{"formula": "amorphous H56Co25Zr19", "xc": "ML-r²SCAN", "remark": "a learned potential made the glass; the modulus is about 15% above a fully relaxed glass's", "Young's modulus [GPa]": 125}
{"formula": "a-As0.13Sb0.15Se0.53S0.19", "xc": "ML-r2SCAN+rVV10", "remark": "a learned potential made the glass", "Young's modulus [GPa]": 15.8}
{"formula": "amorphous Si60Al30Ba10 oxynitride with 50% N", "xc": "ML-r2SCAN+rVV10", "remark": "a learned potential made the glass", "Young's modulus [GPa]": 139}
{"formula": "amorphous C47H32Si9N12 at 2.228 g/cm³", "xc": "ML-r2SCAN+rVV10", "remark": "a learned potential made the glass", "Young's modulus [GPa]": 163}
{"formula": "amorphous Si58Sr22P15Al5 oxide", "xc": "ML-r2SCAN+rVV10", "remark": "a learned potential made the glass", "Young's modulus [GPa]": 58}
{"formula": "a-Si0.43Ba0.31Ti0.16La0.1O1.64", "xc": "ML-r2SCAN+rVV10", "remark": "a learned potential made the glass", "Young's modulus [GPa]": 60}
{"formula": "a-Si0.57Ba0.34Hf0.09O1.66", "xc": "ML-r2SCAN+rVV10", "remark": "a learned potential made the glass", "Young's modulus [GPa]": 58}
{"formula": "amorphous Ge45Sb31Te24", "xc": "ML-r2SCAN+rVV10", "remark": "a learned potential made the glass", "Young's modulus [GPa]": 38.9}
{"formula": "amorphous In45Sn33Ta12Cu10 oxide", "xc": "ML-r2SCAN+rVV10", "remark": "a learned potential made the glass", "Young's modulus [GPa]": 110}
{"formula": "amorphous Sn53Zr39Ga8 oxide", "xc": "ML-r2SCAN+rVV10", "remark": "a learned potential made the glass", "Young's modulus [GPa]": 131}
{"formula": "amorphous C99H1 at 3.355 g/cm³", "xc": "ML-r2SCAN+rVV10", "remark": "a learned potential made the glass", "Young's modulus [GPa]": 723}
{"formula": "amorphous Si70Fe22Al8 oxide", "xc": "ML-r2SCAN+rVV10", "remark": "a learned potential made the glass", "Young's modulus [GPa]": 66}
{"formula": "amorphous Ge53Te26Se21", "xc": "ML-r2SCAN+rVV10", "remark": "a learned potential made the glass", "Young's modulus [GPa]": 32.5}
{"formula": "a-Ge0.08Sb0.16Te0.05Se0.71", "xc": "ML-r2SCAN+rVV10", "remark": "a learned potential made the glass", "Young's modulus [GPa]": 16.2}
{"formula": "amorphous silicon-boron-hydrogen (41 at.% Si, 24 at.% B and 35 at.% H, 1.761 g/cm3)", "xc": "ML-r2SCAN+rVV10", "remark": "a learned potential made the glass", "Young's modulus [GPa]": 59}
{"formula": "amorphous Sb17Ge11Se72", "xc": "ML-r2SCAN+rVV10", "remark": "a learned potential made the glass", "Young's modulus [GPa]": 16.1}
{"formula": "a-Ga0.59Ge0.33Mg0.08O1.63", "xc": "ML-r2SCAN+rVV10", "remark": "a learned potential made the glass", "Young's modulus [GPa]": 96}
{"formula": "amorphous Hf46Nb40Ta11Ti3 oxide", "xc": "ML-r2SCAN+rVV10", "remark": "a learned potential made the glass", "Young's modulus [GPa]": 104}
{"formula": "a-Si0.62Al0.32Na0.06O1.75", "xc": "ML-r2SCAN+rVV10", "remark": "a learned potential made the glass", "Young's modulus [GPa]": 75}
{"formula": "amorphous Al74Mg17Si9 oxide", "xc": "ML-r2SCAN+rVV10", "remark": "a learned potential made the glass", "Young's modulus [GPa]": 140}
{"formula": "amorphous As34S36Se30", "xc": "ML-r2SCAN+rVV10", "remark": "a learned potential made the glass", "Young's modulus [GPa]": 13.8}
{"formula": "a-Ba0.23Hf0.21As0.14Sb0.42", "xc": "ML-r2SCAN+rVV10", "remark": "a learned potential made the glass", "Young's modulus [GPa]": 38.1}
{"formula": "a-Si0.32Te0.23Se0.45", "xc": "ML-r2SCAN+rVV10", "remark": "a learned potential made the glass", "Young's modulus [GPa]": 13.4}
{"formula": "a-Al0.69Mg0.18Si0.13O1.48", "xc": "ML-r2SCAN+rVV10", "remark": "a learned potential made the glass", "Young's modulus [GPa]": 135}
{"formula": "a-Al0.14Si0.23N0.21H0.42 (2.054 g/cm3)", "xc": "ML-r2SCAN+rVV10", "remark": "a learned potential made the glass", "Young's modulus [GPa]": 87}
{"formula": "a-La0.62Sr0.38O1.31", "xc": "ML-r2SCAN+rVV10", "remark": "a learned potential made the glass", "Young's modulus [GPa]": 62}
{"formula": "a-Nb0.96Zr0.04O2.48", "xc": "ML-r2SCAN+rVV10", "remark": "a learned potential made the glass", "Young's modulus [GPa]": 66}
{"formula": "a-Ta0.52Ti0.37Bi0.11O2.21", "xc": "ML-r2SCAN+rVV10", "remark": "a learned potential made the glass", "Young's modulus [GPa]": 94}
{"formula": "amorphous Zn74Fe18W8 oxide", "xc": "ML-r2SCAN+rVV10", "remark": "a learned potential made the glass", "Young's modulus [GPa]": 84}
{"formula": "amorphous Si–As–Te (14 at.% Si, 24 at.% As and 62 at.% Te)", "xc": "ML-r2SCAN+rVV10", "remark": "a learned potential made the glass", "Young's modulus [GPa]": 18.1}
{"formula": "amorphous Hf82Sr15B3 oxide", "xc": "ML-r2SCAN+rVV10", "remark": "a learned potential made the glass", "Young's modulus [GPa]": 126}
{"formula": "a-In0.48Sn0.29Hf0.16Zn0.07O1.69", "xc": "ML-r2SCAN+rVV10", "remark": "a learned potential made the glass", "Young's modulus [GPa]": 118}